According to ML-r²SCAN, a neutral O monovacancy (V$_{\mathrm{O}}$) in Ta$_{13}$CuO$_{33}$ (space group C2/m) (O-rich regime) has a unrelaxed formation energy of 6.1 eV.
At the ML-r2SCAN+U and HSE06 level, MgCrTi(VO4)3 (space group R3c) shows a size of hydrostatic d of 0.71 pC/N.
At the ML-r2SCAN+rVV10 level, BiMg (space group P6$_{3}$/mmc) shows a mean sound speed of 1.71 km/s.
At the ML-r2SCAN shifted to the HSE06 gap + spin-orbit coupling level, RbMg2AcS4 (space group I4/mmm) shows an onset of direct absorption at 1 per μm of 3.67 eV.
According to ML-r2SCAN+rVV10, Zn(OH)2 (space group P-3m1) has a widest phonon gap of 2658 cm-1.
At the ML-r²SCAN level, CuIrScTi (space group Pmmm) shows an elastic constant (C66) of 56.1 GPa.
At the ML-r2SCAN and r2SCAN+rVV10 level, BeMn$_{2}$CaSe$_{4}$ (space group Cc) shows a birefringence of 0.075.
At the ML-r2SCAN+U level, Sr3CoScO6 (space group R-3c) shows an electron mass (in the ab plane) of 10.7 m_e.